Estimated by a model fitted to DFT

At the ML-HSE level, the Al-N pair (Al_Si–Nᵢ) in silicon (Si) shows a complex binding energy (p-type limit, EF = Ev, energy cost of separating the pair) of 1.15 eV.
According to estimated HSE, the Na-vacancy pair (Na_Ga–Va_N) in gallium(III) nitride (GaN) has a complex binding energy (neutral defects, energy cost of separating the pair) of 4.78 eV.
According to ML-estimated HSE, the As-Sr pair (As_Si–Sr_Si) in hafnon (hafnium orthosilicate) has a complex binding energy ((As_Si-Sr_Si)⁻ formed from As_Si⁺ + Sr_Si²⁻, energy cost of separating the pair) of 0.77 eV.
According to ML-predicted HSE, the As-S pair (As_Si–S_Si) in 3C-silicon carbide in F4̄3m (remark: shallow levels aren't counted) has a triple donor level (3+/2+) above Ev of 1.1 eV.
At the ML-HSE level, Ga on Si's site next to interstitial H in β-Si3N4 in P63/m shows a complex binding energy ((Ga_Si-Hᵢ)⁰ formed from Ga_Si⁻ + Hᵢ⁺, energy cost of separating the pair) of 0.97 eV.
At the surrogate HSE level, the Mn-Mn pair (Mnᵢ–Mnᵢ) in ferroelectric orthorhombic hafnia shows a complex binding energy ((Mnᵢ-Mnᵢ)⁺ formed from Mnᵢ⁰ + Mnᵢ⁺, energy cost of separating the pair) of 0.69 eV.
At the surrogate HSE level, N on O's site next to Zr on O's site in HfZrO4 in Pc (an ordered alloy) shows a complex binding energy ((N_O-Zr_O)²⁻ formed from N_O⁻ + Zr_O⁻, energy cost of separating the pair) of 0.35 eV.
At the ML-HSE level, the Ca-Si pair (Ca_Ga–Si_Ga) in gallium(III) arsenide (GaAs) shows a complex binding energy ((Ca_Ga-Si_Ga)⁰ formed from Ca_Ga⁻ + Si_Ga⁺, energy cost of separating the pair) of 0.38 eV.